These calculated values have been blurred a little, so none is exact

## baddeleyite (ZrO2), C_O–Al_Zr pair
approximate HSE06 results
remark: the host may rearrange around Al_Zr–C_O(+5); Al_Zr–C_O(+5) may not be converged
charge-state transition level (5+/3+) referenced to the VBM: 2.19 eV

## α-Al2O3, Zn_Al–Hf_Al pair
approximate HSE06 results
charge-state transition level (1+/0) referenced to the VBM: 0.53 eV

## HfSiO4 [I41/amd], Ti_Hf–P_Si pair
approximate HSE06 results
charge-state transition level (0/1−) referenced to the VBM: 5.74 eV

## HfO2 [Pca21], point defect La_Hf
approximate HSE06 results
remark: the host may rearrange around La_Hf(+1); the host may rearrange around La_Hf(+2)
charge-state transition level (2+/1+) referenced to the VBM: 0.56 eV

## β-Ga2O3 [C2/m], H_i–Li_Ga pair
approximate HSE06 results
charge-state transition level (1+/0) referenced to the VBM: 0.85 eV

## bixbyite In2O3 [Ia-3], C on O's site next to W on In's site
approximate HSE06 results
remark: C_O–W_In(+6) has rearranged away from the named sites; the host may rearrange around C_O–W_In(+6); C_O–W_In(+6) may not be converged; C_O–W_In(+5) has rearranged away from the named sites; the host may rearrange around C_O–W_In(+5); C_O–W_In(+5) may not be converged; a level of C_O–W_In may be missing
charge-state transition level (6+/5+) referenced to the VBM: 0.69 eV

## HfZrO4 [Pc], F_O–C_O pair, an ordered alloy
approximate HSE06 results
charge-state transition level (1−/2−) referenced to the VBM: 6.38 eV

## 2H-AlN, N_i–Y_Al pair
approximate HSE06 results
charge-state transition level (3+/2+) referenced to the VBM: 0.63 eV